ML-r2SCAN+rVV10 with HSE06 band edges gives cubic LaSb (100)/tetragonal BaO2 (001) (remark: this method failed a lab check) an electron barrier of 1.4 eV.

ML-r2SCAN+rVV10 with HSE06 band edges gives tetragonal Ni3P (110)/monoclinic AsS2 (100) (remark: this method failed a lab check) an electron barrier of 0.9 eV.

ML-r2SCAN+rVV10 with HSE06 band edges predicts that cubic Nb3Ge (111)/sodalite-type Ca4Al6O13 (100) (remark: this method failed a lab check) has an electron barrier of 1.1 eV.

ML-r2SCAN+rVV10 with HSE06 band edges predicts that δ-NbN (100)/cubic CrN (100) (remark: this method failed a lab check) has an electron barrier of 0.3 eV.

ML-r2SCAN+rVV10 with HSE06 band edges gives trigonal Ta2C (0001)/rhombohedral Al2O3 (0001), coincidence cell 2 (remark: this method failed a lab check) an electron barrier of 4.1 eV.

ML-r2SCAN+rVV10 with HSE06 band edges gives CrB-type NiB (010)/hexagonal GaN (10-10) (remark: this method failed a lab check) an electron barrier of 1.5 eV.

ML-r2SCAN+rVV10 with HSE06 band edges gives hexagonal NbSi2 (0001)/stannite Ag2ZnSnS4 (103) (remark: this method failed a lab check) an electron barrier of 0.4 eV.

ML-r2SCAN+rVV10 with HSE06 band edges gives rock-salt TbTe (100)/cubic CsPbCl3 (100) (remark: this method failed a lab check; 4f levels left out) an electron barrier of -0.3 eV.

ML-r2SCAN+rVV10 with HSE06 band edges predicts that hexagonal Ru (0001)/rhombohedral KTbS2 (10-14), coincidence cell 3 (remark: this method failed a lab check; 4f levels left out) has an electron barrier of 0.7 eV.

ML-r2SCAN+rVV10 with HSE06 band edges predicts that Fm-3m Al(110) on P4/nmm LaOF(001) (remark: this method failed a lab check) has an electron barrier of 2.5 eV.

ML-r2SCAN+rVV10 with HSE06 band edges predicts that hexagonal Nb2AlC (0001)/rhombohedral MoS2 (0001) (remark: this method failed a lab check) has an electron barrier of 0.6 eV.

ML-r2SCAN+rVV10 with HSE06 band edges gives fcc Al (111)/wurtzite-derived Mg2PN3 (100) (remark: this method failed a lab check) an electron barrier of 2.5 eV.

ML-r2SCAN+rVV10 with HSE06 band edges predicts that cubic BaNbO3 (111)/6H SiC (0001)B (remark: this method failed a lab check) has an electron barrier of 1.0 eV.

ML-r2SCAN+rVV10 with HSE06 band edges gives hexagonal PtSb (10-10)/tetragonal LaOBr (001) (remark: this method failed a lab check) an electron barrier of 2.0 eV.

ML-r2SCAN+rVV10 with HSE06 band edges predicts that I4/mcm TiSb2(110) on I4/mmm Bi2O2Se(101) (remark: this method failed a lab check) has an electron barrier of -0.5 eV.

ML-r2SCAN+rVV10 with HSE06 band edges gives fluorite-type PtIn2 (110)/zinc-blende BeTe (110) (remark: this method failed a lab check) an electron barrier of 1.5 eV.

ML-r2SCAN+rVV10 with HSE06 band edges predicts that fcc Ag (111)/trigonal Tm2O2S (0001) (remark: this method failed a lab check; 4f levels left out) has an electron barrier of 1.8 eV.

ML-r2SCAN+rVV10 with HSE06 band edges gives δ-Ni2Si (100)/SiO2 (110) [I-42d] (remark: this method failed a lab check) an electron barrier of 3.7 eV.

ML-r2SCAN+rVV10 with HSE06 band edges gives C15 HfMo2 (110)/orthorhombic As2O5 (100) (remark: this method failed a lab check) an electron barrier of 0.0 eV.

ML-r2SCAN+rVV10 with HSE06 band edges predicts that cubic Fe (110)/hexagonal PbI2 (0001) [4H polytype] (remark: this method failed a lab check) has an electron barrier of 0.0 eV.

ML-r2SCAN+rVV10 with HSE06 band edges gives tetragonal Sr2Nb5O9 (001)/orthorhombic Sr2Sn (100) (remark: this method failed a lab check) an electron barrier of 0.5 eV.

ML-r2SCAN+rVV10 with HSE06 band edges predicts that cubic PdCu3 (100)/tetragonal WO3 (001) (remark: this method failed a lab check) has an electron barrier of -0.6 eV.

ML-r2SCAN+rVV10 with HSE06 band edges predicts that bcc Nb (100)/cubic Cs2GeF6 (111), coincidence cell 3 (remark: this method failed a lab check) has an electron barrier of 1.0 eV.

ML-r2SCAN+rVV10 with HSE06 band edges gives cubic NdSe (100)/hexagonal WSe2 (0001) (remark: this method failed a lab check; 4f levels left out) an electron barrier of 0.4 eV.